These calculated values have been blurred a little, so none is exact.

For interstitial Cl at the AlAs/GaAs(001) interface (1.56×10¹⁴/cm²), the approximate r²SCAN energy of an interstitial at the interface relative to the main interface site is about 0.1 eV.
If approximate HSE06 is used for Cl as an interstitial at the interface of In0.25Ga0.75As on GaAs(001) (1.56×10¹⁴ per cm²), the resulting E(interstitial in In₀.₂₅Ga₀.₇₅As bulk) − E(main interface site) is about -0.1 eV.
We report the approximate r²SCAN site energy w.r.t. the main interface site (substitutional, bulk-like Si) for a substitutional Tl impurity (Ge or Si site) at the Si₀.₅Ge₀.₅-on-Si(111) interface (1.95×10¹⁴/cm²) (remark: the alloy is an ordered stand-in) as about 0.19 eV.
Note that the approximate r²SCAN energy at the Ga site in the seventh atomic layer of GaAs relative to the main interface site for Mg replacing Ga or In at the interface of In₀.₂₅Ga₀.₇₅As grown on GaAs(001) (1.56×10¹⁴/cm²) is 0.2 eV.
Using approximate HSE06, we find that the E_rel (substitutional, Ge atomic layer 2, main interface site = 0) for Zn substituting for Ge or Si at the interface of Ge grown on Si₀.₂₅Ge₀.₇₅(001) (1.59×10¹⁴/cm²) (remark: the alloy is an ordered stand-in) is about 0.04 eV.
At the approximate r²SCAN level, the ΔE vs. main interface site (Si site, 3rd atomic layer of Si₀.₇₅Ge₀.₂₅) for C in place of Ge or Si at the interface of Si on Si0.75Ge0.25(001) (1.66×10¹⁴ per cm²) (remark: the alloy is an ordered stand-in) is 0.1 eV.
Using approximate r²SCAN, we find that the E(interstitial in AlAs bulk) − E(main interface site) for interstitial Cu at the AlAs/GaAs(001) interface (1.56×10¹⁴/cm²) is 0.01 eV.
This section concerns Al_Ge or Al_Si at the Si₀.₅Ge₀.₅/Ge(001) heterointerface (1.55×10¹⁴/cm²) (remark: the alloy is an ordered stand-in), whose site energy w.r.t. the main interface site (substitutional, bulk-like Ge) in approximate HSE06 is -0.05 eV.
Approximate r²SCAN puts the energy for In-site substitution in the In₀.₅Ga₀.₅P interior with respect to the main interfacial site for Al in place of Ga or In at the interface of In0.5Ga0.5P on GaAs(001) (1.56×10¹⁴ per cm²) at -0.10 eV.
Question: For the Cu interstitial at the interface between Si₀.₅Ge₀.₅ and the Si(110) substrate (1.19×10¹⁴/cm²) (remark: the alloy is an ordered stand-in), what is the E(interstitial in Si₀.₅Ge₀.₅ bulk) − E(main interface site) in approximate r²SCAN? Answer: 0.2 eV.
For the E(interstitial in GaSb bulk) − E(main interface site) for interstitial Cu at the InAs/GaSb(001) interface (1.33×10¹⁴/cm²), the approximate HSE06 value is 0.16 eV.
Approximate r²SCAN puts the energy on the N site in the fourth atomic layer of GaN relative to the main interface site for Sb_N at the Al₀.₂₅Ga₀.₇₅N/GaN(0001) interface (2.85×10¹⁴/cm²) at -0.03 eV.
With the approximate r²SCAN functional, the energy for Ga-site substitution in the In₀.₅Ga₀.₅As interior with respect to the main interfacial site for Sc replacing Ga or In at the interface of In₀.₅Ga₀.₅As grown on InP(001) (1.43×10¹⁴/cm²) works out to 0.18 eV.
For Sc substituting for Al, Ga or In at the In₀.₅Al₀.₅As/In₀.₅Ga₀.₅As(001) interface (1.44×10¹⁴/cm²), approximate HSE06 gives the energy for Al-site substitution in the In₀.₅Al₀.₅As interior with respect to the main interfacial site as 0.0 eV.
For Te in place of As or P at the interface of In0.5Ga0.5P on GaAs(001) (1.56×10¹⁴ per cm²), the energy for P-site substitution in the In₀.₅Ga₀.₅P interior with respect to the main interfacial site at the approximate r²SCAN level of theory is about 0.0 eV.
